Learned estimates of DFT results for real and hypothetical materials (not calculations):

[ML-r²SCAN+rVV10] amorphous Hf43Sb27Y23Sn7 oxide (remark: a learned potential made the glass): E = 121 GPa
[ML-DFT (r2SCAN)] amorphous Mo0.48Zr0.38Co0.14 (remark: a learned potential made the glass; the modulus is about 15% above a fully relaxed glass's): E = 101 GPa
[ML-DFT (r2SCAN)] amorphous Co91Sc9 (remark: a learned potential made the glass; the modulus is about 15% above a fully relaxed glass's): E = 142 GPa
[ML-r²SCAN+rVV10] amorphous In0.12P0.19Te0.69 (remark: a learned potential made the glass): E = 22 GPa
[ML-r²SCAN+rVV10] amorphous La0.67Nb0.33O1.83 (remark: a learned potential made the glass): E = 79 GPa
[ML-r²SCAN+rVV10] amorphous boron silicon aluminum oxynitride (Si/(B+Si+Al) = 0.32, Al/(B+Si+Al) = 0.3, N/(N+O) = 0.47) (remark: a learned potential made the glass): E = 133 GPa
[ML-r²SCAN+rVV10] amorphous Hf74B26 oxynitride with 74% N (remark: a learned potential made the glass): E = 162 GPa
[ML-DFT (r2SCAN)] amorphous Ti56W44 (remark: a learned potential made the glass; the modulus is about 15% above a fully relaxed glass's): E = 120 GPa
[ML-r²SCAN+rVV10] amorphous Mg0.48Ga0.4W0.12O1.44 (remark: a learned potential made the glass): E = 102 GPa
[ML-r²SCAN+rVV10] amorphous Ti66In34 oxide (remark: a learned potential made the glass): E = 118 GPa
[ML-r²SCAN+rVV10] amorphous hafnium boron oxynitride (B/(Hf+B) = 0.44, N/(N+O) = 0.5) (remark: a learned potential made the glass): E = 136 GPa
[ML-r²SCAN+rVV10] amorphous Sc0.59As0.05P0.08S0.28 (remark: a learned potential made the glass): E = 88 GPa
[ML-r²SCAN+rVV10] amorphous Sb19Ge8S73 (remark: a learned potential made the glass): E = 16 GPa
[ML-r²SCAN+rVV10] amorphous Zr0.29Ta0.28Zn0.24Nb0.19O2 (remark: a learned potential made the glass): E = 101 GPa
[ML-r²SCAN+rVV10] amorphous Si34Te39Ge27 (remark: a learned potential made the glass): E = 38 GPa
[ML-r²SCAN+rVV10] amorphous Ti0.67Hf0.33O2 (remark: a learned potential made the glass): E = 132 GPa